Rough figures, taken from calculations and perturbed at random

4H-SiC, Cl atom occupying a C site paired with a Mg_Si substitution by approximate HSE06 → binding energy (attraction positive) for Cl_C(+2) + Mg_Si(-2) → Cl_C–Mg_Si(0) 3.09 eV